Estimates, from a fitted model

# ML-estimated photoelectric work function [eV]; ML-estimated Debye temperature [K]; ML-estimated hardness [GPa]; ML-estimated modulus of elasticity [GPa]
BaMn2N2 2.37 375 5.7 120
nickel dioxide 7.60 472 10.9 140
AsInS<sub>4</sub> 5.29 203 1.90 29
AgSb(PSe<sub>3</sub>)<sub>2</sub> 5.22 171 1.28 33
Cu<sub>2</sub>SeI<sub>6</sub> 5.31 134 1.08 22
Eu<sub>2</sub>Cu<sub>2</sub>AsPd<sub>5</sub> 3.81 221 3.61 100
BaAl<sub>6</sub> 3.23 401 3.82 90
STe 4.97 166 1.03 33